Surrogate-model predictions

monoclinic ZrO2 (space group P21/c), F on O's site next to interstitial O / ML-predicted HSE / binding energy (positive if they attract) (Fermi level at the conduction band's bottom) 0.98 eV
diamond cubic Si (space group Fd-3m), Ga on Si's site next to Sc on Si's site / ML-predicted HSE / binding energy (positive if they attract) (Ga_Si(-1) + Sc_Si(+1) + h⁺ → Ga_Si–Sc_Si(+1)) 1.3 eV
4H-SiC, Na–Cl complex (Na$_{i}$–Cl$_{Si}$) / ML-HSE (remark: shallow levels aren't counted) / transition level below conduction band (+1/0) 1.23 eV
SnO2 (space group P42/mnm), Fe migration by the vacancy mechanism, rutile, on Sn's site, paired with a vacancy of Sn, charge -5 / surrogate HSE / migration barrier 2.03 eV